A fitted model's guesses (not calculations).

ML-r2SCAN with hybrid band edges gives the a-Hf0.8Al0.2O1.9/ML MoSe2 interface (remark: a learned potential made the glass; this method failed a lab check) a conduction-edge offset (Hf0.8Al0.2O1.9 minus MoSe2) of 1.92 eV.
ML-r²SCAN predicts that CaYGa3O7 (space group P-1) has an optical dielectric constant calculated with r2SCAN of 3.34.
ML-r²SCAN predicts that the (001) surface of TiPtZn (space group Cmcm) has a r2SCAN-calculated adsorption energy E_ads for CO of -1.59 eV.
ML-r²SCAN gives melt-quenched amorphous Co-Fe-Si-Nb (24 at.% Fe, 24 at.% Si and 5 at.% Nb, balance Co) (remark: a learned potential made the glass) a volumetric mass density of 7.54 g/cm³.
ML-r2SCAN+rVV10 with HSE06 band edges predicts that a film of Pt3Sn (111) on BaF2 (111) (fluorite type) has a φ_Bn of 4.02 eV.
ML-DD-RSH-CAM predicts that Al-site Mg (Mg_Al) in ordered CuAlTe1.5S0.5 (space group C2) (remark: further charges may be stable) has a trap level E_t − E_v (0/-) of 0.09 eV.
ML-r2SCAN with hybrid band edges gives amorphous Hf0.9Ca0.1O1.9 on monolayer MoTe2 (remark: a learned potential made the glass; this method failed a lab check) a conduction-edge offset (Hf0.9Ca0.1O1.9 minus MoTe2) of 2.03 eV.
ML-HSE gives Bi2Sn3P7N7 (space group R3m) a predicted band gap of 0.99 eV.
ML-r²SCAN predicts that NaCuSnS3 (space group Cc) has a shear modulus of elasticity of 15.4 GPa.
ML-r²SCAN predicts that the neutral Ga vacancy (V_Ga) in CoNi2Ga2Ge (space group P212121) (Ga-rich regime) has a formation energy of 1.72 eV.
ML-r2SCAN+rVV10 with HSE06 band edges gives the cubic CaF2 (110)/monoclinic InGa3N4 (010) [wurtzite (11-20)] heterojunction a VBO (CaF2 − InGa3N4) of -4.29 eV.
ML-r²SCAN gives a dilute Cu solute in Ta (space group Im-3m) a solution energy referenced to the solute's elemental chemical potential of 0.69 eV.
ML-r2SCAN+rVV10 predicts that HgZnSn2P4 (space group I-42m) has an electron effective mass m* of 0.062 mₑ.
ML-HSE06+SOC gives Al0.5625Ga0.4375As/AlAs0.5625P0.4375 on InAs(001) (remark: this method failed a lab check) a CBO (AlAs0.5625P0.4375 − Al0.5625Ga0.4375As) of -0.18 eV.
ML-r²SCAN gives an AuLa/a-Al2O3 gate stack, with 7 O/nm² at the interface (remark: a learned potential made the glass; this method failed a lab check) an effective metal work function of 3.73 eV.
ML-r2SCAN with HSE06 band edges predicts that NbB2 on AlGaN2(000-1) (remark: this method failed a lab check) has a φ_Bn of 1.91 eV.
ML-r²SCAN predicts that BaAl2Ga6 (space group P4/mmm) has a bulk modulus B_0 of 54 GPa.
ML-HSE06+SOC predicts that Zn0.125Cd0.875Se/In0.9375Ga0.0625P on InP(001) (remark: this method failed a lab check) has a CBO (In0.9375Ga0.0625P − Zn0.125Cd0.875Se) of 0.26 eV.
ML-r2SCAN+rVV10 with HSE06 band edges predicts that the cubic SrS (100)/cubic YN (100) heterojunction has a VBO (SrS − YN) of -1.46 eV.
ML-r2SCAN+rVV10 with HSE06 band edges predicts that monolayer MoS2 on NiSi2(110) (remark: this method failed a lab check) has a φ_Bn of 0.73 eV.
ML-r2SCAN+rVV10 with HSE06 band edges predicts that R-3c IrF3(0001) on Fd-3m ZnCr2O4(100) has a VBO (IrF3 − ZnCr2O4) of 0.63 eV.
ML-r²SCAN gives ordered K0.4Na0.6CrSe2 (space group P-1) a hole mass of 2.54 mₑ.
ML-r²SCAN gives the neutral Mo vacancy (V_Mo) in Mo3B2 (space group P4/mbm) (Mo-rich regime) a formation energy of 1.83 eV.
ML-r2SCAN on a learned potential's paths predicts that vacancy-mediated Nb self-diffusion in Nb4B (space group R-3m) (path: the easiest) has a migration energy barrier of 0.92 eV.